Surrogate-model predictions

[surrogate r2SCAN+rVV10] Pm-3m Ti3InN(100) on P6/mmm NbAu2(11-20): ideal work of separation = 3.7 J/m2
[surrogate r2SCAN+rVV10] TiGe2(010)/PdCu3(111): ideal work of separation = 2.81 J/m2
[surrogate r2SCAN+rVV10] Fm-3m TaC(100) on Pm-3m Na3OCl(110) (remark: this method failed a lab check: work of separation): ideal work of separation = 0.52 J/m2
[surrogate r2SCAN+rVV10] Sr2PdO3(001)/ThO2(110): ideal work of separation = 1.47 J/m2
[surrogate r2SCAN+rVV10] LaRh(010)/hexagonal YSi2(11-20): ideal work of separation = 1.86 J/m2
[surrogate r2SCAN+rVV10] tetragonal MoO2(100)/CaCN2(01-12) (remark: this method failed a lab check: work of separation): ideal work of separation = 0.49 J/m2
[surrogate r2SCAN+rVV10] P4/nmm SrHBr(001) on P63mc BeO(10-10): ideal work of separation = 0.56 J/m2
[surrogate r2SCAN+rVV10] Ba2PbO4(001)/cubic GaN(100): ideal work of separation = 2.55 J/m2
[surrogate r2SCAN+rVV10] GdSb(100)/Pd4S(001): ideal work of separation = 2.86 J/m2
[surrogate r2SCAN+rVV10] SmRh(111)/LiNbO2(0001) (remark: this method failed a lab check: work of separation): ideal work of separation = 1.94 J/m2
[surrogate r2SCAN+rVV10] Fm-3m PtIn2(110) on Fm-3m Al(100): ideal work of separation = 1.94 J/m2
[surrogate r2SCAN+rVV10] Ac(110)/WSi2(110): ideal work of separation = 2.47 J/m2
[surrogate r2SCAN+rVV10] CoGe2(201)/HfSe3(101) (remark: this method failed a lab check: work of separation): ideal work of separation = 0.78 J/m2
[surrogate r2SCAN+rVV10] TaAs2(20-1)/LaCu2(10-11): ideal work of separation = 2.51 J/m2
[surrogate r2SCAN+rVV10] P-3m1 Co2AlSi2(0001) on Pnma SrZnO2(001) (remark: this method failed a lab check: work of separation): ideal work of separation = 1.77 J/m2
[surrogate r2SCAN+rVV10] TiO(001)/Te(10-10) (remark: this method failed a lab check: work of separation): ideal work of separation = 2.02 J/m2
[surrogate r2SCAN+rVV10] Pm-3n Nb3Pt(100) on P6/mmm LaCu2(0001): ideal work of separation = 3.79 J/m2
[surrogate r2SCAN+rVV10] ScAl3(100)/Ca4Bi2O(001) (remark: this method failed a lab check: work of separation): ideal work of separation = 0.9 J/m2
[surrogate r2SCAN+rVV10] trigonal Si3N4(10-10)/Mg2Si(110): ideal work of separation = 1.99 J/m2
[surrogate r2SCAN+rVV10] Pm-3m TiRe(110) on I41md NbP(101): ideal work of separation = 4.88 J/m2
[surrogate r2SCAN+rVV10] Zn(0001)/δ-MoN-type MoN(10−11) interface (remark: this method has passed no lab check, and failed one on pairs that react): ideal work of separation = 2.16 J/m2
[surrogate r2SCAN+rVV10] ZrC(100)/Co2MnSn(100): ideal work of separation = 3.47 J/m2
[surrogate r2SCAN+rVV10] Ir(001) on Y2Si2O7(111) (thortveitite structure) (remark: this method failed a lab check: a work of adhesion's change between two substrates): ideal work of separation = 1.32 J/m2
[surrogate r2SCAN+rVV10] Mo(110)/Ti-terminated 211 MAX-type Ti2AlN(0001) interface (remark: this method has passed no lab check, and failed one on pairs that react): ideal work of separation = 5.84 J/m2
[surrogate r2SCAN+rVV10] MoC(10-10)/Ag2ZnSnS4(103) (remark: this method failed a lab check: work of separation): ideal work of separation = 1.6 J/m2
[surrogate r2SCAN+rVV10] Fe3Al2Si4(010)/Rh2O3(001) (remark: this method failed a lab check: work of separation): ideal work of separation = 4.15 J/m2
[surrogate r2SCAN+rVV10] Cu3Au(111)/Mg-terminated cubic perovskite-type KMgF3(001) interface (remark: this method failed a lab check: a work of adhesion's change between two substrates): ideal work of separation = 0.51 J/m2
[surrogate r2SCAN+rVV10] TaC(100)/RuAl2(111) (remark: this method failed a lab check: work of separation): ideal work of separation = 1.95 J/m2
[surrogate r2SCAN+rVV10] P42/mnm MoO2(101) on P63mc InN(10-10) (remark: this method failed a lab check: work of separation): ideal work of separation = 1.34 J/m2
[surrogate r2SCAN+rVV10] TaC(100)/Hf2Si(101): ideal work of separation = 3.17 J/m2
[surrogate r2SCAN+rVV10] ScSb(100)/NdSe(100): ideal work of separation = 1.44 J/m2
[surrogate r2SCAN+rVV10] Ba(110)/SiO2(001) (α-cristobalite type) interface (remark: this method failed a lab check: a work of adhesion's change between two substrates): ideal work of separation = 2.75 J/m2